Machine-learned estimates follow: all values approximate what the named method would give, and none is a calculation or measurement. Some random noise has been added.

The defect-pair binding energy (all species neutral, positive for attraction) for interstitial Li immediately neighbouring a single Sr atom replacing Zn in wurtzite ZnO, according to ML-estimated HSE06, is about 0.9 eV.
Checked the ML-estimated r2SCAN interfacial dopant segregation energy for interstitial F at the boundary between Si(001) and a film of amorphous Ga2O3 (remark: an idealized interface; a learned potential made the glass) and got -2.0 eV.
Going by ML-estimated HSE06, the defect-pair binding energy for a single Ta atom replacing Si and the Pt_Ge substitutional defect side by side in SiGe (F-43m) (remark: all defects neutral) should be about 1.97 eV.
Our ML-estimated r2SCAN estimate of the interfacial segregation energy (energy at the preferred interface site, taking the semiconductor interior as zero) for S on a host lattice site at the amorphous Lu0.8Ti0.2O1.6/Si(001) interface (remark: an idealized interface; a learned potential made the glass) is -1.39 eV.
For reference, the ML-estimated r2SCAN+rVV10 work of separation (relaxed, with the impurity staying on whichever surface gives the lower energy) for Sb(0001) on B-ended ZrB2(0001) (aluminium diboride structure) with 13.5 atoms of Cr per square nanometre between them (remark: this method has passed no lab check, and failed one on pairs that react) is 3.01 J/m2.
For reference, the ML-estimated HSE06 complex binding energy (sum of the two neutral formation energies minus that of the neutral pair) for S substituting for Te and one C atom in an interstitial position in adjacent positions in the ZnTe (F-43m) lattice is 1.38 eV.
